Neural-network predictions for known or invented materials (not simulated directly):

An oxygen self-interstitial (O_{i}) in Al3YSrO7 [Cmm2] was studied in ML-HSE06 (remark: further charges may be stable), where its (+/0) defect level above the top of the valence band equals 0.9 eV.
the interface of CaxPb1−xHfO3 (x = 0.5) with KTaO3, coherently strained to (001)-oriented NdGaO3 was studied in an ML model of a dielectric-dependent hybrid+SOC (remark: this method failed a lab check), where its conduction band step from Ca0.5Pb0.5HfO3 to KTaO3 equals -1.8 eV.
Nickel replacing titanium (Ni_{Ti}) in TiSiO4 [F-43m] was studied in ML-r2SCAN with HSE06 band edges (remark: further charges may be stable), where its (0/−) defect level above the top of the valence band equals 2.6 eV.
VHfBa2O6 [I4/mmm] (T = 300 K) was studied in ML-r2SCAN, where its kL (no isotope scattering) equals 7 W/m·K.